2L-CoBiS3 by ML-r2SCAN+rVV10 (remark: this method failed a lab check) → W_sep 0.44 J m-2
bilayer Hf2PS2 by ML-r2SCAN+rVV10 (remark: this method failed a lab check) → W_sep 0.32 J m-2
bilayer TaS2Cl2 by ML-r2SCAN+rVV10 (remark: this method failed a lab check) → W_sep 0.23 J m-2
2L-GeTe2 by ML-r2SCAN+rVV10 (remark: this method failed a lab check) → W_sep 0.33 J m-2
bilayer KSc(OH)4 by ML-r2SCAN+rVV10 (remark: this method failed a lab check) → W_sep 0.49 J m-2
bilayer VO(OH)2 by ML-r2SCAN+rVV10 (remark: this method failed a lab check) → W_sep 0.93 J m-2
2L-NbTe4I by ML-r2SCAN+rVV10 (remark: this method failed a lab check) → W_sep 0.28 J m-2
2L-HfNI by ML-r2SCAN+rVV10 (remark: this method failed a lab check) → W_sep 0.28 J m-2
2L-WS2 by ML-r2SCAN+rVV10 (remark: this method failed a lab check) → W_sep 0.34 J m-2
2L-Ti5As2Te4 by ML-r2SCAN+rVV10 (remark: this method failed a lab check) → W_sep 0.38 J m-2
bilayer Th2PS2 by ML-r2SCAN+rVV10 (remark: this method failed a lab check) → W_sep 0.31 J m-2
2L-Nb2SnS6 by ML-r2SCAN+rVV10 (remark: this method failed a lab check) → W_sep 0.32 J m-2
bilayer Mo2HfTe2 by ML-r2SCAN+rVV10 (remark: this method failed a lab check) → W_sep 0.38 J m-2
2L-NaTaCl6 by ML-r2SCAN+rVV10 (remark: this method failed a lab check) → W_sep 0.22 J m-2
bilayer PbO by ML-r2SCAN+rVV10 (remark: this method failed a lab check) → W_sep 0.35 J m-2
2L-TaCoTe4 by ML-r2SCAN+rVV10 (remark: this method failed a lab check) → W_sep 0.36 J m-2
2L-Al2Si4O11 by ML-r2SCAN+rVV10 (remark: this method failed a lab check) → W_sep 0.24 J m-2
2L-ZrTiSe4 by ML-r2SCAN+rVV10 (remark: this method failed a lab check) → W_sep 0.31 J m-2
2L-CrSbSe3 by ML-r2SCAN+rVV10 (remark: this method failed a lab check) → W_sep 0.31 J m-2
2L-AgInP2Se6 by ML-r2SCAN+rVV10 (remark: this method failed a lab check) → W_sep 0.27 J m-2
2L-Sb2Te2S by ML-r2SCAN+rVV10 (remark: this method failed a lab check) → W_sep 0.31 J m-2
2L-SO2 by ML-r2SCAN+rVV10 (remark: this method failed a lab check) → W_sep 0.19 J m-2
2L-Na2Pt(OH)6 by ML-r2SCAN+rVV10 (remark: this method failed a lab check) → W_sep 0.62 J m-2
2L-Mg2Al2Se5 by ML-r2SCAN+rVV10 (remark: this method failed a lab check) → W_sep 0.24 J m-2
bilayer RhNiO4 by ML-r2SCAN+rVV10 (remark: this method failed a lab check) → W_sep 0.49 J m-2
2L-GeI2 by ML-r2SCAN+rVV10 (remark: this method failed a lab check) → W_sep 0.20 J m-2
2L-ZrNiS4 by ML-r2SCAN+rVV10 (remark: this method failed a lab check) → W_sep 0.33 J m-2
2L-Co2BiTe2 by ML-r2SCAN+rVV10 (remark: this method failed a lab check) → W_sep 0.45 J m-2
bilayer La2PI2 by ML-r2SCAN+rVV10 (remark: this method failed a lab check) → W_sep 0.21 J m-2
2L-TaCoTe3 by ML-r2SCAN+rVV10 (remark: this method failed a lab check) → W_sep 0.34 J m-2
2L-MgAu2Se4 by ML-r2SCAN+rVV10 (remark: this method failed a lab check) → W_sep 0.31 J m-2